TiMo$_{3}$As$_{2}$C$_{2}$ (P3m1, trigonal); ML-DFT (r2SCAN); DOS at E$_{F}$ 0.417 per eV per atom